# Machine-learning estimates for possibly hypothetical materials

ML-r2SCAN predicts that Pd3Ta on amorphous HfO2 with 7 O/nm² between them (remark: a learned potential made the glass; this method failed a lab check) has an effective work function of 5.21 eV.
an ML model of a learned potential gives amorphous Ge30Sb11Te59 a ρ of 5.65 g/cm³.
ML-r2SCAN+rVV10, quasi-harmonic to first order gives rhombohedral V₄AlSe₈ (space group R3m) a r2SCAN-calculated average linear thermal expansivity at T = 300 K of 10.0 ×10⁻⁶ K⁻¹.
ML-r2SCAN and r2SCAN+rVV10 predicts that trigonal Be₂SrAs₂ (space group P-3m1) has a static dielectric constant κ of 13.8.
ML-r2SCAN+rVV10 gives Ag (111) deposited on BeO (11−20) (wurtzite type) (remark: this method failed a lab check) a work of interfacial separation per unit area of 0.51 J/m².
ML-r2SCAN predicts that the monoclinic In₇Zr₄YSr₇Se₂₀(3 1 -1) surface (space group C2/m) (from the bulk band edges) has an E_vac − E_VBM of 3.62 eV.
an ML model of the study of adsorption in HSE06 (starting from r2SCAN's structures) gives the monoclinic BiIr₂Zr₂As(1 2 -1) surface (space group Pm) a HSE06 adsorption energy of CO of -2.13 eV.
ML-r2SCAN with HSE06 band edges predicts that a missing oxygen atom in double perovskite strontium gadolinium tantalate (under the most favorable growth conditions for the defect) (remark: further charges may be stable) has a ΔHf (EF = E_VBM + Eg/2) of -0.86 eV.
ML-r2SCAN with hybrid band edges predicts that a-La₀.₈Zr₀.₂O₁.₃₇N₀.₁₅/4H-SiC (remark: a learned potential made the glass; this method failed a lab check) has a conduction band discontinuity (La₀.₈Zr₀.₂O₁.₃₇N₀.₁₅ minus 4H-SiC) of 0.17 eV.
ML-r2SCAN+rVV10 predicts that SrLaAgSe3 (space group P21/m) has a G of 23.0 GPa.
ML-r2SCAN predicts that the monoclinic Ti₂Al₆SrBa₂O₁₆(1 0 0) surface (space group C2) has a surface energy of 1.28 J/m².
ML-HSE06 predicts that triclinic NpB₁₂H₁₂ (space group P1) has a predicted energy band gap of 1.43 eV.